Estimates from a network trained on simulations for real and hypothetical materials (not first-principles results):

When CoScP4O12 (P1) is calculated with ML-r²SCAN+U shifted to the HSE06 gap, the ideal PCE at 0.5 μm absorber thickness (direct transitions only) is 0 %. We ran ML-r²SCAN shifted to the HSE06 gap on Cd1 Ce1 N6 Zr3 (Cmc2<sub>1</sub>, orthorhombic) and found that its ideal PCE at 0.5 μm absorber thickness (direct transitions only) is 20 %.